Values estimated by a neural network for known or invented materials:

With ML-r2SCAN, we obtain for rhombohedral Al20 Mn3 Pd3 in R32 an ωp of 2.4 eV.